Surrogate-model predictions

| formula | symmetry | system | theory | remark | result |
|---|---|---|---|---|---|
| tetragonal SnO | - | (C_i–La_Sn) defect complex | surrogate hybrid DFT (HSE06) | - | binding energy (positive if they attract) (La_Sn(-1) + C_i(+2) → La_Sn–C_i(+1)) 1.04 eV |
| rock-salt TaC | - | migration of the Fe_Ta–V_Ta pair | ML-estimated DFT (r2SCAN) | - | migration barrier 4.52 eV |
| Si | - | (F_i–Cl_i) defect complex | ML-hybrid DFT (HSE06) | shallow levels aren't counted | transition level above valence band (+2/0) 0.22 eV |
| hafnon (HfSiO4) | - | (Mo_Hf–Ga_O) defect complex | ML-estimated hybrid DFT (HSE06) | - | binding energy (positive if they attract) (Ga_O(-2) + Mo_Hf(-1) → Ga_O–Mo_Hf(-3)) 1.01 eV |
| 2H-WSe2 | - | (La_W–I_Se) defect complex | ML-predicted hybrid DFT (HSE06) | - | binding energy (positive if they attract) (I_Se(+1) + La_W(0) → I_Se–La_W(+1)) 0.32 eV |
| AlN | - | (Zn_Al–P_Al) defect complex | ML-predicted hybrid DFT (HSE06) | shallow levels aren't counted | transition level above valence band (+1/-1) 4.41 eV |
| 4H-SiC | P6_3mc | (Cr_C–As_C) defect complex | ML-estimated hybrid DFT (HSE06) | - | binding energy (positive if they attract) (As_C(+1) + Cr_C(0) → As_C–Cr_C(+1)) 0.08 eV |
| hexagonal La2O3 | P-3m1 | Ca on La's site next to interstitial F | ML-predicted hybrid DFT (HSE06) | - | binding energy (positive if they attract) (Ca_La(0) + F_i(0) → Ca_La–F_i(0)) 0.82 eV |
| GeO2 | P42/mnm | C migration by the interstitial mechanism, rutile, charge 0 | ML-DFT (r2SCAN) | - | migration barrier 1.79 eV |
| wurtzite ZnO | P63mc | Cl on O's site next to interstitial Li | estimated hybrid DFT (HSE06) | - | binding energy (positive if they attract) (Fermi level at the valence band's top) -0.43 eV |
| diamond (C) | - | (Co_i–P_C) defect complex | estimated hybrid DFT (HSE06) | - | binding energy (positive if they attract) (P_C(+1) + Co_i(0) → P_C–Co_i(+1)) 0.05 eV |
| alpha-quartz SiO2 | P3221 | Li on Si's site next to interstitial Na | surrogate hybrid DFT (HSE06) | shallow levels aren't counted | transition level above valence band (-1/-2) 3.76 eV |